Estimates, from a fitted model

For each compound: ML-estimated bandgap [eV]; ML-estimated average atomic volume [Å³]
Ga<sub>2</sub>SnS<sub>3</sub> (gallium tin sulfide) | 1.87 23
Si0.58Ge0.42 | 1.00 21
InBr<sub>3</sub>O<sub>9</sub> | 4.76 15.4
ZnCu2Sn0.08Ge0.92S4 | 2.06 18.9
NaAl5S8 (Fd-3m) | 3.50 19.2
Zn0.1Cu0.9PrO2 | 2.81 16.2
ZnGa<sub>2</sub>Si<sub>3</sub>Se<sub>10</sub> | 2.70 25
RbSm<sub>0.08</sub>Er<sub>0.92</sub>GeSe<sub>4</sub> | 2.14 29
Ba<sub>2</sub>In<sub>2</sub>S<sub>3.5</sub>O<sub>1.5</sub> | 2.88 24
BaSrAs2O7 | 4.80 15.3
ZnSiSb<sub>2</sub> | 1.18 27
VAsCSe | 0.66 16.1
Y<sub>6</sub>HfSi<sub>3</sub>SeS<sub>16</sub> | 2.34 21
BaGeAl<sub>2</sub>Se<sub>6</sub> | 2.54 27
La2Fe17Ni3O24 | 1.05 10.8
AlAs<sub>0.3</sub>N<sub>0.7</sub> | 2.43 13.2